Surrogate-model predictions

When hexagonal BN (0001) with a cubic TiW (110) [bcc (110)] overlayer is calculated with ML-predicted r²SCAN+rVV10 (remark: this method failed a lab check: work of separation), the work of separation (WoS) is 1.18 J/m².